Values estimated by a neural network for real and hypothetical materials (not first-principles results):

In0.125Al0.6875Ga0.1875As/GaAsP (P fraction 0.0625) interface, (110) orientation, at the in-plane lattice constant of In0.3125Al0.6875P by ML-HSE06 with spin–orbit coupling (remark: this method failed a lab check) => valence band offset ΔEv (positive if lower in GaAs0.9375P0.0625) -0.28 eV